Compound & Space group & System & Method & Defect formation enthalpy ΔH$_f$ [eV] \\
\hline
Zr$_7$Nb$_2$N$_9$ & Fm$\bar{3}$m & neutral nitrogen vacancy, N-rich limit & ML-DFT-r2SCAN & 0.83 \\